Estimates, from a fitted model

# ML-estimated T_m [K]; ML-estimated formation enthalpy [eV/at.]; ML-estimated volume per atom [Å³]; ML-estimated Debye temperature θ_D [K]; ML-estimated thermal conductivity λ [W/(cm K)]
Rb<sub>2</sub>HgI<sub>4</sub> = 640 -1.13 46.1 84 0.00424
YNiN<sub>2</sub> (Amm2) = 1700 -0.94 11.84 470 0.148
Ni<sub>2</sub>TeIr<sub>3</sub>Se (C2/m) = 1500 -0.15 15.72 260 0.089
Ce<sub>5</sub>Si<sub>3</sub> = 1600 -0.72 26.7 220 0.0150
LiNb<sub>4</sub>GaC<sub>2</sub>O<sub>16</sub> = 1300 -2.41 11.81 460 0.0180
thionyl fluoride = 160 -1.56 16.27 160 0.0144
NaInO1.8Se0.2 = 1600 -1.84 13.44 400 0.0335
Ba<sub>3</sub>MoO<sub>6</sub> = 1900 -2.78 16.78 270 0.0127
In3CeI6 = 700 -0.97 39.7 120 0.00390
Ni2Rb3Cl7 = 870 -1.66 26.3 190 0.0105
F<sub>2</sub> = 78 -0.22 15.15 160 0.0233
Cs<sub>3</sub>TiPd<sub>6</sub>Cl<sub>19</sub> = 670 -1.23 27.5 140 0.0086
Ti<sub>5</sub>SnAu = 1700 -0.36 17.51 340 0.059
NbNS = 1800 -1.06 14.44 450 0.092
lithium thioantimonate = 980 -0.99 21.4 290 0.0366
RuI4 = 600 -0.16 35.3 120 0.0108
PrZn<sub>5</sub> = 1200 -0.35 17.98 330 0.221
Tl3NbO4 = 960 -1.66 20.3 150 0.0109
ZrTl<sub>2</sub>Pb<sub>4</sub>S<sub>7</sub> = 1200 -0.75 26.1 180 0.0054